We used a machine-learned model to estimate what the named method would give for every value below; these are not calculations or measurements. Some random noise has been added.

According to ML-HSE06, the pair binding energy (neutral charge states, negative if unbound) for Bi on the Si sublattice paired with one Zn atom in an interstitial position at nearest-neighbour distance in Si (Fd-3m) equals 0.3 eV.
The neutral-state binding energy obtained with ML-HSE06 for the nearest-neighbour configuration of Sc occupying one Ge site and an extra N atom between lattice sites in SiGe, ordered as zinc blende (the real alloy is random) is 2.50 eV.
Turning to the complex formed when the Ni interstitial joins the AlV cluster in Ge, the ML-HSE06 interstitial trapping energy (energy before capture minus energy after, neutral charge states throughout) amounts to 2.5 eV.
With exchange and correlation described by ML-HSE06, the pair stabilization energy (energy saved by combining two neutral defects into a neutral complex) for Bi occupying one Ge site next to one N atom in an interstitial position in Ge (Fd-3m) is 0.6 eV.
The predicted neutral complex binding energy for the first-neighbour pair formed by Nb on a host lattice site and In on the Ge sublattice in germanium, using ML-HSE06, is about 1.1 eV.
At the ML-HSE06 level, the total binding energy for the dopant-decorated vacancy MgBi3V in Si (remark: all defects neutral) is about 7.6 eV.
The ML-HSE06 functional places the defect-defect binding energy for one C atom in an interstitial position adjacent to Ca occupying one Ge site in germanium (remark: all defects neutral) at about 2.61 eV.
Modelling Si (Fd-3m) containing the N_i defect attached to a dopant-vacancy complex of composition Ge4V with ML-HSE06, one finds that the interstitial binding energy (relative to the existing neutral cluster and a distant neutral interstitial, positive if bound) is 3.2 eV.
The predicted association energy (energy released on pairing, with all species neutral) for the nearest-neighbour pair of the Li-on-Si substitution and the Ru_i defect in SiGe, ordered as zinc blende (the real alloy is random), using ML-HSE06, is about 2.8 eV.
